Surrogate-model predictions

With surrogate r²SCAN, we obtain for interstitial Ni (Ni_i) diffusion in bulk 2H-MoS2 (P63/mmc, hexagonal) (doubly positive) a migration barrier of 1.09 eV.
Calculations on the P-Na pair (P_N–Na_Ga) in GaN with ML-HSE yield a pair binding energy (Fermi level in the middle of the gap, positive if bound) of 0.04 eV.
Calculations on interstitial Ge (Ge_i) diffusion in tetragonal SnO (P4/nmm, tetragonal) (doubly negative) with surrogate HSE yield a migration barrier of 0.95 eV.
With ML-predicted HSE, we obtain for the La-Fe pair (La_Al–Fe_Al) in α-Al2O3 (remark: shallow levels aren't counted) a transition level ε(0/1−) measured from the VBM of 4.3 eV.
With estimated HSE, we obtain for the W-Ta pair (W_Hf–Ta_Hf) in m-HfO2 a pair binding energy ((Ta_Hf–W_Hf)^1+ from Ta_Hf^1+ + W_Hf^0, positive if bound) of 0.06 eV.
Calculations on the Li-Al pair (Li_i–Al_Ti) in anatase (TiO2) with estimated HSE (remark: shallow levels aren't counted) yield a transition level ε(1+/0) measured from the VBM of 0.68 eV.
Calculations on Mg migration by the interstitial mechanism in SiC (P63mc) (4H, charge 0) with ML-predicted HSE yield a migration barrier of 2.13 eV.
Calculations on interstitial Ar (Ar_i) diffusion in zircon-type HfSiO4 (I41/amd, tetragonal) (net charge 0) with ML-r²SCAN yield a migration barrier of 0.19 eV.
With ML-predicted HSE, we obtain for the K-vacancy pair (K_i–V_N) in hexagonal BN a pair binding energy ((V_N–K_i)^1+ from V_N^0 + K_i^1+, positive if bound) of 1.41 eV.
Calculations on C on P's site next to interstitial Mn in zinc-blende InP (F-43m) with ML-predicted HSE yield a pair binding energy ((C_P–Mn_i)^0 from C_P^1- + Mn_i^1+, positive if bound) of 0.76 eV.
Calculations on the Zr-La pair (Zr_Y–La_Y) in C-type Y2O3 with ML-predicted HSE yield a pair binding energy (neutral defects, positive if bound) of 0.16 eV.
Calculations on the vacancy-C pair (V_Cd–C_Te) in CdTe with ML-HSE (remark: shallow levels aren't counted) yield a transition level ε(2−/3−) measured from the VBM of 1.29 eV.
With surrogate HSE, we obtain for the Al-S pair (Al_i–S_N) in AlN (remark: shallow levels aren't counted) a transition level ε(0/1−) measured from the VBM of 5.59 eV.
With ML-predicted HSE, we obtain for K on Zr's site next to interstitial Ni in monoclinic ZrO2 (P21/c) a pair binding energy ((K_Zr–Ni_i)^1- from K_Zr^3- + Ni_i^2+, positive if bound) of 1.89 eV.
Calculations on vanadium in an interstitial position neighboring Li in an interstitial position in ZnO with ML-estimated HSE yield a pair binding energy (neutral defects, positive if bound) of -0.29 eV.
With ML-predicted HSE, we obtain for As on O's site next to interstitial Li in alpha-quartz SiO2 (P3221) a pair binding energy ((As_O–Li_i)^2- from As_O^1- + Li_i^1-, positive if bound) of 0.54 eV.
With ML-predicted r²SCAN, we obtain for Br migration by the vacancy mechanism in GaAs (F-43m) (zinc-blende, on As's site, paired with a vacancy of As, charge -2) a migration barrier of 2.97 eV.
Calculations on Te on Sb's site next to interstitial C in zinc-blende GaSb (F-43m) with ML-HSE (remark: shallow levels aren't counted) yield a transition level ε(1+/1−) measured from the VBM of 0.39 eV.
With estimated r²SCAN, we obtain for Ga-vacancy-assisted migration of Ga-site Ta in β-Ga2O3 (C2/m, monoclinic) (singly negative) a migration barrier of 2.7 eV.
With ML-predicted HSE, we obtain for Zr on O's site next to interstitial Na in HfZrO4 (Pc) (an ordered alloy) (remark: shallow levels aren't counted) a transition level ε(0/1−) measured from the VBM of 4.7 eV.
Calculations on a boron-on-zinc substitution neighboring an indium-on-zinc substitution in zincblende zinc selenide with surrogate HSE yield a pair binding energy (Fermi level at the valence band maximum, positive if bound) of -0.19 eV.
With surrogate HSE, we obtain for interstitial As (As_i) diffusion in rhombohedral LaAlO3 (R-3c, rhombohedral) (net charge +5) a migration barrier of 2.73 eV.
Calculations on Hf on Si's site next to interstitial Fe in beta-Si3N4 (P63/m) with ML-predicted HSE yield a pair binding energy (neutral defects, positive if bound) of 0.62 eV.
With ML-estimated HSE, we obtain for Co migration by the interstitial mechanism in SiGe (F-43m) (ordered zinc-blende, charge +3) a migration barrier of 1.06 eV.
Calculations on In on Ga's site next to S on P's site in zinc-blende GaP (F-43m) with surrogate HSE yield a pair binding energy (Fermi level in the middle of the gap, positive if bound) of 0.1 eV.
Calculations on the Ti-Ge pair (Ti_W–Ge_W) in 2H-WSe2 with ML-HSE yield a pair binding energy (neutral defects, positive if bound) of 0.01 eV.
With ML-predicted HSE, we obtain for the Nb-Mo pair (Nb_In–Mo_In) in bixbyite In2O3 a pair binding energy (neutral defects, positive if bound) of -0.54 eV.
With estimated HSE, we obtain for the Si-C pair (Si_Ca–C_Ca) in cubic CaF2 a pair binding energy ((C_Ca–Si_Ca)^6- from C_Ca^4- + Si_Ca^2-, positive if bound) of 1.37 eV.
With ML-HSE, we obtain for the W-P pair (W_In–P_In) in InGaZnO4 (P2/m, monoclinic) (an ordered alloy) a pair binding energy ((P_In–W_In)^5+ from P_In^2+ + W_In^3+, positive if bound) of -0.89 eV.
Calculations on the vacancy-F pair (V_Si–F_Si) in Si with estimated HSE yield a pair binding energy ((F_Si–V_Si)^0 from F_Si^1+ + V_Si^1-, positive if bound) of 3.3 eV.